Al0.5Ga0.5As/AlAs0.5P0.5 on Al0.8125Ga0.1875P(001) was studied in ML-HSE06 + spin-orbit coupling (remark: this method failed a lab check), where its valence-band offset (first layer minus the second layer) equals 0.64 eV. Within ML-DD-RSH-CAM, N incorporated on the O sublattice in Bi3(TeO6)(BO3) [P6_3] (remark: further charges may be stable) is found to have a (0/-1) thermodynamic transition level above the valence band edge of 1.84 eV. The (001) surface of YbTi8PdGa26AlO5 [I4mm] was studied in an ML model of the study of adsorption in HSE06 (starting from r²SCAN+rVV10's structures), where its E_ads(O) from HSE06 equals 0.51 eV. Within ML-r2SCAN, Nb3O [I-4] is found to have a predicted energy band gap of 0.00 eV. Within ML-r2SCAN, C14H14MnN10 [P2_1/c] is found to have an electronic dielectric permittivity ε_el (r2SCAN meta-GGA) of 2.93. Cu at an interstitial site in SrIn2P2 [R-3m] was studied in an ML model of the study of a defect (r²SCAN, against HSE06's band edges) (remark: further charges may be stable), where its mid-gap defect formation energy in the most favourable chemical-potential limit equals 1.61 eV. Rh6Zn5As [Immm] was studied in ML-r2SCAN, where its modulus of rigidity (G) equals 82 GPa. H30C25N3O3 [P-1] was studied in ML-r²SCAN+rVV10, where its average electron effective mass equals 10.4 m_e. ZnAlON [R32] was studied in ML-PBE0 (remark: without LO-TO splitting), where its maximum zone-center phonon frequency (no LO-TO splitting) equals 823 cm⁻¹. Within ML-r²SCAN+rVV10, C8O2Cl4S2 [C2/c] is found to have an average electron effective mass of 3.7 m_e. Within ML-r2SCAN, Ca3TaN2O2 [Cmmm] is found to have a predicted energy band gap of 0.00 eV. Pt2Se2IF [Cmmm] was studied in ML-r2SCAN (remark: without LO-TO splitting), where its maximum zone-center phonon frequency (no LO-TO splitting) equals 369 cm⁻¹. Within ML-HSE06 + spin-orbit coupling, the AlP0.4375As0.5625/GaSb0.0625As0.9375 interface on Al0.4375Ga0.5625As(001) (remark: this method failed a lab check) is found to have a valence-band offset (first layer minus the second layer) of -0.84 eV. a (0001)-oriented AgSiS surface [R-3m] was studied in ML-r²SCAN+rVV10, where its ionization potential equals 4.77 eV. a-Si31.3Al1.7Nb1.4O59.7N5.9 was studied in ML-HSE06 (remark: a learned potential made the glass), where its predicted E_g including tail states equals 4.18 eV. Within ML-r²SCAN+rVV10, Ta(111)/1L-HfS2 is found to have an ideal work of separation (unrelaxed) of 2.43 J/m^2. MoNi3 on AlGaN2(0001) was studied in ML-r²SCAN with HSE06 band edges (remark: this method failed a lab check), where its n-type barrier height equals 1.80 eV. Within ML-HSE06 + spin-orbit coupling, In0.0625Al0.9375N/Al0.3125Ga0.6875N on GaN(0001) (remark: this method failed a lab check) is found to have a valence-band offset (first layer minus the second layer) of -0.31 eV. Within ML-r²SCAN+rVV10, La2SiO5(100) (X1 oxyorthosilicate structure) with a Pb(111) overlayer (remark: this method failed a lab check) is found to have a work of separation W_sep of 0.58 J/m^2. Dy2MnTcO6 [P2_1/c] was studied in ML-PBEsol+U, where its static dielectric constant ε_0 equals 22.1. amorphous Si90La10 oxynitride with 88% N was studied in ML-r²SCAN+rVV10 (remark: a learned potential made the glass), where its ρ equals 3.48 g cm⁻³. the amorphous Ca0.6Ga0.4O1.2–4H-SiC interface was studied in ML-r²SCAN with hybrid band edges (remark: a learned potential made the glass; this method failed a lab check), where its ΔE_c (insulator relative to the semiconductor) equals -0.56 eV. Sn-terminated SrSnO3(010) (orthorhombic perovskite structure) with a Na(110) overlayer was studied in ML-r²SCAN+rVV10 (remark: this method failed a lab check), where its work of separation W_sep equals 1.76 J/m^2. Within ML-PBEsol, Bi3VO2 [Immm] is found to have an electrical resistivity at 300 K of 36.9 μΩ cm.